Neural-network predictions for possibly hypothetical materials (not calculations).

Crystal; Space group; System; Method; Remark; Result
melt-quenched amorphous Co-Ta-Hf (24 at.% Ta and 10 at.% Hf, balance Co); -; -; ML-DFT-r2SCAN; a learned potential made the glass; density 12.46 g/cm³
glassy aluminum lanthanum hafnium oxide (Al0.58La0.35Hf0.07O1.535); -; -; ML-DFT-r2SCAN; a learned potential made the glass; static dielectric constant 15.2
ZnGa2O4; Fd-3m; F on O's site; ML-DFT-HSE06; further charges may be stable; transition level above valence band (+1/0) 4.42 eV
Ti; P63/mmc; isolated Ni impurity; ML-DFT-r2SCAN; -; heat of solution from its element 0.26 eV
glassy Al16.1Si14B11.2O38.2N20.5; -; -; ML-DFT-r2SCAN; a learned potential made the glass; static dielectric constant 6.73
Si–In0.625Al0.125Ga0.25As0.375P0.625 heterointerface grown on Si0.3125Ge0.6875(001); -; -; ML-HSE06 + SOC; this method failed a lab check; hole barrier from the first layer into the second -0.04 eV
Ti3Fe2Si4; C2/m; -; ML-DFT-r2SCAN; -; estimated band gap 0.00 eV
MgPt4In3; I4/mmm; (110) slab; ML-DFT-r2SCAN; -; work function 4.41 eV
UMgAsN; P4/nmm; -; ML-DFT-r2SCAN; -; bulk modulus 86 GPa
Sc2Ti4Mn5Os10; R-3m; -; ML-DFT-r2SCAN; -; shear modulus 112 GPa
FeCr2S4; C2/m; -; ML-DFT-r2SCAN; -; mean linear thermal expansion at 300 K 11.9 ppm/K
MoGe2; P63/mmc; (21-30) slab; an ML model of the study of adsorption in HSE06+D4 (starting from r²SCAN's structures); -; adsorption energy of O by HSE06+D4 -0.48 eV
In0.3125Al0.4375Ga0.25N–In0.25Al0.4375Ga0.3125N heterointerface grown on GaN(10−10); -; -; ML-HSE06 + SOC; this method failed a lab check; hole barrier from the first layer into the second 0.07 eV
YPd3; P63/mmc; (20-21) surface; ML-DFT-r2SCAN; -; surface energy 1.57 J/m2
CoAl3O6; R32; -; ML-DFT-HSE06; -; electronic permittivity 3.84
CuInTeS; Cc; -; ML-DD-RSH-CAM with spin-orbit coupling; -; estimated band gap 1.28 eV